Calculated results with some random noise added

formula  symmetry  case  method  E_CBM - E(+3/+1) [eV]
ZrHfO4  Pc  (N_O–Al_Hf) defect complex, ordered alloy structure  approximate DFT-HSE06  3.57